Surrogate-model predictions

Formula & Space group & System & Functional & Result \\
\hline
rutile SnO$_2$ & - & pair made of germanium substituting for tin and tellurium substituting for oxygen & ML-predicted HSE06 & pairing energy for Ge$_{Sn}^{×}$ + Te$_{O}^{••••••}$ ⇌ (Ge$_{Sn}$–Te$_{O}$)$^{••••••}$ (energy cost of separating the pair) 1.05 eV \\
monoclinic ZrO$_2$ & P2$_1$/c & pair made of sodium substituting for zirconium and scandium substituting for zirconium & surrogate HSE06 & pairing energy for Na$_{Zr}$′ + Sc$_{Zr}$′ ⇌ (Na$_{Zr}$–Sc$_{Zr}$)′′ (energy cost of separating the pair) 0.19 eV \\
Ge & - & pair made of a zinc substitutional and interstitial cobalt & estimated HSE06 & pairing energy for neutral defects (energy cost of separating the pair) 1.52 eV \\
zinc-blende GaSb & F-43m & Si on Ga's site next to interstitial Li & ML-predicted HSE06 & pairing energy for neutral defects (energy cost of separating the pair) 0 eV \\
h-BN & - & pair made of aluminum substituting for boron and indium substituting for boron & surrogate HSE06 & pairing energy for Fermi level at the valence band maximum (energy cost of separating the pair) 0.49 eV \\
GaN & - & pair made of sodium substituting for gallium and interstitial gallium & ML-predicted HSE06 & pairing energy for Na$_{Ga}$′′ + Ga$_{i}^{•••}$ ⇌ (Na$_{Ga}$–Ga$_{i}$)$^{•}$ (energy cost of separating the pair) 4.83 eV \\
rhombohedral AlLaO$_3$ & - & pair made of interstitial nitrogen and interstitial sodium & ML-predicted HSE06 & pairing energy for neutral defects (energy cost of separating the pair) 3.19 eV \\
β-Si$_3$N$_4$ & P6$_3$/m & pair made of phosphorus substituting for silicon and interstitial potassium & ML-HSE06 & pairing energy for P$_{Si}$′′′ + K$_{i}$′ ⇌ (P$_{Si}$–K$_{i}$)′′′′ (energy cost of separating the pair) 1.18 eV \\